Q: What does ML-r2SCAN give for Rh3YC2 in P6/mmm?
A: The energy of the lowest plasmon mode is 10.8 eV.

Task: estimate the ML-r2SCAN result for GaY2Te in P21/m.
Answer: transverse contraction ratio 0.240

Task: estimate the ML-r2SCAN result for Ge3Fe3SiAs2 in P-62m.
Answer: minimum plasma energy ħω_p 1.19 eV

Task: estimate the ML-r2SCAN result for PtCaSi3 in I4mm.
Answer: Im ε_inter at ħω = 1 eV 39.4

Q: What does ML-r2SCAN give for Y2Cu2Si4AgPd in Cmmm?
A: The ε″(633 nm) is 16.7.

Q: What does ML-HSE06 give for V_Se in HfCu2Te2Se in C2/m (remark: further charges may be stable)?
A: The donor ionization energy (0/+) is 0.66 eV.

Task: estimate the ML-r2SCAN+rVV10 result for Al8In2Sb3As7 in P-1.
Answer: phonon band center 204 cm⁻¹

Q: What does ML-r2SCAN give for La3Ga3SbPd4 in Immm?
A: The 33 component of the elastic stiffness tensor in Voigt notation is 127 GPa.

Task: estimate the ML-r2SCAN result for Si2BPdCu2Al2 in P-4m2.
Answer: energy of the lowest plasmon mode 18.4 eV

Task: estimate the ML-r2SCAN result for V2Ca3O8 in Cmce (300 K).
Answer: heat-capacity-weighted relative anharmonic linewidth (% of phonon frequency) 2.50

Q: What does ML-r2SCAN give for Cd3Ba4Na in Pmmm?
A: The Im ε_inter at ħω = 5 eV is 2.54.

Q: What does ML-r2SCAN give for SnAlZr6 in P4/mmm?
A: The absorption cross section per unit volume of a small sphere in water from 700 to 1350 nm is 4.57 μm²/μm³.

Task: estimate the ML-r2SCAN result for FeNiC3 in Cmcm.
Answer: maximum Drude plasma frequency 2.54 eV

Q: What does ML-r2SCAN give for V2Hf4Si3C3 in C2/c?
A: The total solar absorptance of an opaque surface is 46.4 %.

Q: What does ML-r2SCAN give for Cr2MgCa3 in P4/mmm?
A: The width of the hyperbolic frequency range is 0.000 eV.

Task: estimate the ML-r2SCAN result for Sn3La2Li2 in Cmcm.
Answer: R at λ = 633 nm 48.6 %

Q: What does ML-r2SCAN shifted to the HSE06 gap give for VO6Pu in Pnma?
A: The n(589 nm) is 2.42.

Task: estimate the ML-r2SCAN+rVV10 and r2SCAN result for LaTlTe2 in R-3m.
Answer: electron polaron binding energy 32 meV

Task: estimate the ML-r2SCAN result for SiU2O8 in P2/c (300 K).
Answer: median group velocity of heat-carrying phonons 2.41 km s⁻¹

Task: estimate the ML-r2SCAN+rVV10 result for an YbSi2(11-20)/YScO3(001) junction, fit 4.
Answer: d_min (film–substrate) 1.86 Å

Q: What does ML-r2SCAN give for In4Cu2Pd3 in Cmc21?
A: The Re(ε) at 633 nm is -8.1.

Task: estimate the ML-r2SCAN+rVV10 result for IrZrTh in I4/mmm.
Answer: cohesive energy per atom 7.18 eV per atom

Q: What does ML-r2SCAN+rVV10 shifted to the HSE06 gap give for Ga3In3LiNaS4N4 in P-1?
A: The estimated optical absorption onset relative to Eg is 0.119 eV.

Task: estimate the ML-r2SCAN result for Sn4Ir in I4/mmm.
Answer: resistivity–mean free path product along the worst axis 21.9 ×10⁻¹⁶ Ω m²

Task: estimate the ML-r2SCAN result for Sc4MnSn in P-1.
Answer: largest sphere-integrated spin magnetic moment 3.46 μB

Task: estimate the ML-r2SCAN result for HgBeSe2 in I-42d.
Answer: largest longitudinal piezoelectric stress constant 0.18 C/m²

Task: estimate the ML-r2SCAN shifted to the HSE06 gap result for Mg2TlCl5 in Cmcm.
Answer: optical birefringence (λ → ∞) 0.0232

Q: What does ML-r2SCAN give for Al4In3AgBa2 in P-4m2?
A: The crystal density is 5.39 g cm⁻³.

Q: What does ML-r2SCAN give for Ag5CuSrLa in Imm2?
A: The ħω_p (intraband, unscreened) is 3.89 eV.

Task: estimate the ML-r2SCAN+rVV10 result for ThGeO3 in Pnma (at 300 K).
Answer: median free path of the heat carriers 36.2 nm

Q: What does ML-HSE06 give for CsScTe2 in P63/mmc?
A: The estimated Eg^SOC is 1.21 eV.

Q: What does ML-r2SCAN give for La4Y4Mg6GaGe in I-4?
A: The mean imaginary part of the interband dielectric function from 800 to 2500 nm is 40.5.